# ML estimates for materials that may not exist

Formula  Space group  Case  Theory  Remark  Result
intermetallic Sc2HfZn2  Cmcm  -  ML-r²SCAN  -  plasma frequency 2.8 eV
ZrO2  Pbca  (010) surface, from the bulk band edges  ML-r²SCAN  -  ionization energy 7.9 eV
amorphous Sb28Ge10Te62  -  -  ML-r2SCAN+rVV10  a learned potential made the glass  Young's modulus 21 GPa
BiTeSe  P21/c  -  ML-HSE06+D3  -  estimated band gap 0.6 eV